Estimated by a model fitted to DFT

When Lu on Hf's site next to Na on Hf's site in monoclinic HfO2 in P21/c is calculated with ML-predicted HSE06 (remark: shallow levels aren't counted), the acceptor ionization energy (0/-) is 0.87 eV.